Values estimated by a neural network for real and hypothetical materials.

- film of Ni3Sn4 on CdTe(001): ML-r2SCAN interface energy 0.8 J/m²
- film of La2Sn5 on GaN(0001): ML-r2SCAN interface energy 0.9 J/m²
- HfNi2Si2 on AlP(001): ML-r2SCAN interface energy 1.1 J/m²
- film of Zr5Si3 on β-Ga2O3(-201): ML-r2SCAN interface energy -2.8 J/m²